a-ZrO2 with a CuOs overlayer by ML-DFT-r2SCAN (remark: a learned potential made the glass; this method failed a lab check) => effective gate work function φm,eff 4.2 eV
melt-quenched amorphous BN:H (34 at.% B, 37 at.% N and 29 at.% H, ρ = 2.618 g/cm³) by ML-r2SCAN+rVV10 (remark: a learned potential made the glass) => formation energy per atom (E_form) -0.6 eV per atom
BL HfVSe4 by ML-r2SCAN+rVV10 (remark: this method failed a lab check) => interfacial work of separation 0.33 J/m^2
4H-SiC channel with an a-Nb0.8Ti0.2O1.46N0.63 dielectric by ML-r2SCAN with hybrid band edges (remark: a learned potential made the glass; this method failed a lab check) => ΔEc (Nb0.8Ti0.2O1.46N0.63 minus 4H-SiC) -0.8 eV
SiO2(100) [I-42d] covered by hexagonal Ti3Al(0001) by ML-r2SCAN+rVV10 with HSE06 band edges (remark: this method failed a lab check) => barrier height ΦBn 2.5 eV
SnCu5La12 [Immm] by ML-DFT-r2SCAN => shear modulus of elasticity 14 GPa
SiGe(110) with a FePt overlayer by ML-r2SCAN with HSE06 band edges (remark: this method failed a lab check) => barrier height ΦBn 0.8 eV
interface of AlAsP (P fraction 0.125) with AlSb, pseudomorphic on GaAs(001) by ML-HSE06 + spin-orbit coupling (remark: this method failed a lab check) => valence-band edge of AlAs0.875P0.125 above that of AlSb -1.4 eV
Ni4Co12GaGe3Sb12 [P4mm] by ML-DFT-r2SCAN => formation enthalpy -0.1 eV per atom
Mg2PdF6 [P42/mnm] by ML-DFT-HSE06 => estimated band gap 4.2 eV
PdAs2 on O-terminated diamond(001) by ML-r2SCAN with HSE06 band edges (remark: this method failed a lab check) => barrier height ΦBn 3.0 eV
cubic LaH2(111)/hexagonal Ru(10-10) stack by ML-r2SCAN+rVV10 (remark: this method failed a lab check) => separation work 3.0 J/m^2
Sc5Si4(001) surface [Pnma] by ML-DFT-PBEsol => vacuum work function 3.5 eV
AuMoPd2(103) surface [P4/mmm] by ML-DFT-r2SCAN => vacuum work function 4.8 eV
SnTiF6 [Fm-3m] by ML-DFT-HSE06 => high-frequency dielectric constant 2.5
melt-quenched amorphous B17Ge15.2Ti4O63.8 by ML-r2SCAN+rVV10 (remark: a learned potential made the glass) => ρ 2.9 g cm⁻³